Machine-learning estimates for known or invented materials.

ML-r2SCAN meta-GGA run on intermetallic YMgAgSn2 [I-4m2] finished: predicted bandgap energy = 0.0 eV
ML-r2SCAN meta-GGA run on Ta2SiB3 [Cmcm] finished: predicted bandgap energy = 0.0 eV
ML-r2SCAN meta-GGA run on Sr6Mo3Se12Br2O [P-1] finished: high-frequency relative permittivity = 5.9
ML-r2SCAN, quasi-harmonic to first order run on thallium cadmium iron boride (TlCd3Fe12B4) [P-62m] finished: r2SCAN-calculated average linear thermal expansivity at T = 300 K = 13 10⁻⁶/K
ML-r2SCAN meta-GGA run on nickel iron vanadium oxide (Ni3Fe4V6O24) [P-1] finished: predicted bandgap energy = 1.5 eV
ML-r2SCAN+U run on Ni15FePt8O32 [C2/m] finished: bulk modulus = 188 GPa
ML-r2SCAN meta-GGA run on ScRuRhGe [F-43m] finished: bulk modulus = 201 GPa
ML-r2SCAN+rVV10 with HSE06 band edges run on RuAl (110)/BeAl2O4 (100) stack finished: n-type Schottky barrier = 5.0 eV
ML-r2SCAN+rVV10 run on two-layer YCl3 (remark: this method failed a lab check) finished: separation energy per unit area = 0.15 J m⁻²
ML-r2SCAN with hybrid band edges run on single-layer WS2/a-Ho0.9Ca0.1O1.45 interface (remark: a learned potential made the glass; this method failed a lab check; 4f levels left out) finished: conduction band offset (insulator relative to the semiconductor) = 3.0 eV
ML-r2SCAN meta-GGA run on intermetallic LiTiPtGa [F-43m] finished: shear elastic modulus = 76 GPa
ML-HSE06 hybrid DFT run on strontium zinc oxide (SrZn2O3) [Immm], Al atom occupying a Zn lattice site (remark: further charges may be stable) finished: (0/+) level relative to the valence band maximum = 3.0 eV
ML-r2SCAN meta-GGA run on largely disordered La–a-ZrO2 interface (remark: a learned potential made the glass; this method failed a lab check) finished: effective work function = 3.6 eV
ML-r2SCAN+rVV10 run on C8H8AgF3N4O3Se [P-1] finished: valence-band hole effective mass = 8 m0
ML-r2SCAN+rVV10 run on a-SiPYOx (Si:P:Y = 53:36:11) (remark: a learned potential made the glass) finished: energy of formation ΔE_f = -2.8 eV/atom
ML-r2SCAN+rVV10 with HSE06 band edges run on F-43m SiGe(110) on Fm-3m ZrO2(110) finished: valence band offset of the film with respect to the substrate = 4.1 eV